Rough figures, taken from calculations and perturbed at random

Task: estimate the approximate HSE result for Sr_{Hf} in orthorhombic HfO2 [Pca21] (remark: the host may rearrange around Sr_Hf(+2); the host may rearrange around Sr_Hf(+1)).
Answer: (2+/+) CTL above the VBM 0.91 eV